ML estimates for real and hypothetical materials:

| formula | space group | method | r2SCAN band gap with spin-orbit coupling [eV] |
|---|---|---|---|
| SrAgLaS3 | P4122, tetragonal | ML-r2SCAN + SOC | 2.18 |
| LiAg3TiTe4 | P-43m, cubic | ML-r2SCAN + SOC | 1.16 |
| Ba6HfZrAg2Se5S6 | P21/c, monoclinic | ML-r2SCAN + SOC | 1.12 |
| actinium iodide (AcI3) | Cmcm, orthorhombic | ML-r2SCAN + SOC | 2.52 |
| ScAsO3 | P21/m, monoclinic | ML-r2SCAN + SOC | 2.97 |
| calcium peroxide (CaO2) | Immm, orthorhombic | ML-r2SCAN + SOC | 2.94 |
| Li2MgW2O8 | P-1, triclinic | ML-r2SCAN + SOC | 4.03 |
| Na2BaZrF8 | I-4, tetragonal | ML-r2SCAN + SOC | 6.89 |
| SrBiNbO5 | Pbca, orthorhombic | ML-r2SCAN + SOC | 3.38 |
| MgAl2SiF12 | R-3, rhombohedral | ML-r2SCAN + SOC | 8.42 |
| GdIn2O4 | C2/m, monoclinic | ML-r2SCAN + SOC | 1.47 |
| KNaI2 | P4/nmm | ML-r2SCAN + SOC | 4.13 |
| K2ZrSe2S | C2/c, monoclinic | ML-r2SCAN + SOC | 1.81 |
| RbGaW2O8 | P-3m1 | ML-r2SCAN + SOC | 5.14 |
| BaSr2Zn2Hg4F18 | P-31m, trigonal | ML-r2SCAN + SOC | 2.90 |
| CsAgCd2I6 | Cc, monoclinic | ML-r2SCAN + SOC | 2.49 |
| ZnInGaSe2S2 | C2, monoclinic | ML-r2SCAN + SOC | 1.90 |
| CaSr2In2As4 | C2/m, monoclinic | ML-r2SCAN + SOC | 0.40 |
| CH4Li5Cl | Cc, monoclinic | ML-r2SCAN + SOC | 3.66 |
| C6H2N2S2 | P-1 | ML-r2SCAN + SOC | 2.04 |
| Na2ZnScF7 | Imm2, orthorhombic | ML-r2SCAN + SOC | 5.75 |
| HfNb(PO4)3 | R3c, rhombohedral | ML-r2SCAN + SOC | 3.57 |
| C9H4Br3N | P21/c, monoclinic | ML-r2SCAN + SOC | 3.20 |
| SnI5Hg6 | P-1 | ML-r2SCAN + SOC | 0.49 |